Surrogate-model predictions

Task: estimate the surrogate r2SCAN+rVV10 result for ScRh₃(111) (Pm3̄m) covered by LaCu₂(0001) (P6/mmm).
Answer: work of separation 3.3 J/m^2

Task: estimate the surrogate r2SCAN+rVV10 result for Pnnm NiSb2(010) on Im-3m Ta(110).
Answer: work of separation 2.6 J/m^2

Q: What does surrogate r2SCAN+rVV10 give for Os(0001) on C-ended Ti3AlC(001) (antiperovskite structure) (remark: this method has passed no lab check, and failed one on pairs that react)?
A: The work of separation is 4.7 J/m^2.

Q: What does surrogate r2SCAN+rVV10 give for Zn(101̄0) (P6₃/mmc) covered by Co₂FeAl(110) (Fm3̄m)?
A: The work of separation is 3 J/m^2.